Predictions of a model fitted to DFT for possibly hypothetical materials

Ge8Sb14Te14S64 glass (at.%) / ML-r2SCAN+D3 (remark: a learned potential made the glass) / ΔE_form: -0.08 eV/atom
Ta17Ge7As19Te57 glass (at.%) / ML-r2SCAN+D3 (remark: a learned potential made the glass) / ΔE_form: -0.16 eV/atom
Ga6Si5Se89 glass (at.%) / ML-r2SCAN+D3 (remark: a learned potential made the glass) / ΔE_form: -0.07 eV/atom
In10Se16S74 glass (at.%) / ML-r2SCAN+D3 (remark: a learned potential made the glass) / ΔE_form: -0.06 eV/atom
Sn14As32Sb54 glass (at.%) / ML-r2SCAN+D3 (remark: a learned potential made the glass) / ΔE_form: -0.07 eV/atom
amorphous Si75Mg13Y12 oxide / ML-DFT-r2SCAN (remark: a learned potential made the glass) / ΔE_form: -3.01 eV/atom
amorphous Al70Si30 oxynitride with 28% N / ML-DFT-r2SCAN (remark: a learned potential made the glass) / ΔE_form: -2.47 eV/atom
(Al2O3)0.397(Sc2O3)0.256(GeO2)0.347 glass / ML-DFT-r2SCAN (remark: a learned potential made the glass) / ΔE_form: -3.05 eV/atom
Si0.78Al0.14Y0.08O1.07N0.55 glass / ML-DFT-r2SCAN (remark: a learned potential made the glass) / ΔE_form: -2.29 eV/atom
Ga11Ge5Te84 glass (at.%) / ML-r2SCAN+D3 (remark: a learned potential made the glass) / ΔE_form: 0.00 eV/atom
amorphous Sb55La33Y12 oxide / ML-DFT-r2SCAN (remark: a learned potential made the glass) / ΔE_form: -2.57 eV/atom
amorphous Al19Te70Se11 / ML-r2SCAN+D3 (remark: a learned potential made the glass) / ΔE_form: -0.16 eV/atom
(MgO)0.55(SiO2)0.39(TiO2)0.06 glass / ML-DFT-r2SCAN (remark: a learned potential made the glass) / ΔE_form: -2.95 eV/atom
amorphous Ta59Y23Si18 oxynitride with 29% N / ML-DFT-r2SCAN (remark: a learned potential made the glass) / ΔE_form: -2.50 eV/atom
amorphous Si41Y40Al10Ti9 oxynitride with 16% N / ML-DFT-r2SCAN (remark: a learned potential made the glass) / ΔE_form: -3.01 eV/atom
amorphous Si38Ge23S29Se10 / ML-r2SCAN+D3 (remark: a learned potential made the glass) / ΔE_form: -0.22 eV/atom